These calculated values have been blurred a little, so none is exact

At the approximate HSE06 level, the scandium-tantalum pair (Sc_Hf–Ta_Hf) in HfO₂ (Pca2₁, orthorhombic) (remark: some electrons of Sc_Hf–Ta_Hf(-8) may be the host's own; Sc_Hf–Ta_Hf(-8) may not be converged; some electrons of Ta_Hf(-5) may be the host's own; Ta_Hf(-5) may not be converged) shows a binding energy Eb for (Sc_Hf–Ta_Hf) (q = -8) formed from Sc_Hf (q = -1) + Ta_Hf (q = -5) + 2 e⁻ (energy released on pairing) of -0.64 eV.